# A fitted model's guesses for known or invented materials

[ML-r2SCAN meta-GGA] AlTi2Ga4 (space group I4/mmm): bare conduction-electron plasma energy Ep = 3.96 eV
[ML-r2SCAN meta-GGA] ScNiIn₂ (space group Pmmm): bare conduction-electron plasma energy Ep = 4.18 eV
[ML-r2SCAN meta-GGA] CaAg₂Zn₅ (space group Immm): bare conduction-electron plasma energy Ep = 6.49 eV
[ML-r²SCAN+rVV10] La5SiBi4 (space group I4/m): bare conduction-electron plasma energy Ep = 2.44 eV
[ML-r2SCAN meta-GGA] Sr₅Y₅Sb₁₀Pd₆Rh₄ (space group P3m1): bare conduction-electron plasma energy Ep = 2.57 eV
[ML-r2SCAN meta-GGA] Lu₆ZrTiSbC₅ (space group P6̄m2): bare conduction-electron plasma energy Ep = 2.65 eV
[ML-r2SCAN meta-GGA] Zr₂SnN (space group R3m): bare conduction-electron plasma energy Ep = 5.11 eV
[ML-r2SCAN meta-GGA] CaYNi₂In₄ (space group Amm2): bare conduction-electron plasma energy Ep = 4.05 eV